According to an ML model of the study of adsorption in HSE06 (starting from r2SCAN+rVV10's structures), a BiLiS₂(101̄4) slab (space group R3̄m, rhombohedral) has an adsorption energy of S by HSE06 of 0.68 eV.
According to ML-r2SCANh, AlNa₃S₃ (space group P2₁/c, monoclinic) has a static dielectric constant of 8.9.
At the ML-r2SCAN+rVV10 level, Sr(111) on LaB6(111) (calcium hexaboride structure) (remark: this method failed a lab check) shows a work of separation of 1.31 J/m².
According to ML-r2SCAN, CoFe₅La₄Mn₄Sn₂ (space group Cm, monoclinic) has an estimated band gap of 0.00 eV.
At the ML-r2SCAN level, Ag₃Ba₂Mg₇Sc₇ (space group P3̄m1, trigonal) shows a formation energy of -0.06 eV per atom.
According to ML-r2SCAN+rVV10, C₇H₁₂Cl₃CuNO (space group P1̄, triclinic) has a hole mass of 12.4 m_e.
According to ML-r2SCAN, the (101) surface of ZrW2O8 (space group P2/c) has a surface energy of 0.54 J/m².
At the ML-r2SCAN+rVV10 level, AgAl5Te8 (space group P-42m) shows a shear modulus of 18.2 GPa.
According to ML-r2SCAN, the neutral zirconium vacancy in Ga₂HfZn₂Zr (space group P3̄m1, trigonal) (Zr-rich) has a formation energy of 2.58 eV.
At the ML-r2SCAN+rVV10 level, Ti₂InN (0001) on a Sr₃BiN (100) substrate (remark: this method failed a lab check) shows a work of separation of 2.10 J/m².
According to ML-r2SCAN+U, Na4ZnNi2PtRh2O10 (space group C2/c) has a formation energy of -1.39 eV per atom.
According to ML-r2SCAN with hybrid band edges, the interface between amorphous In₀.₆Si₀.₄O₁.₇ and Si₃Ge (remark: a learned potential made the glass; this method failed a lab check) has an electron barrier of -0.17 eV.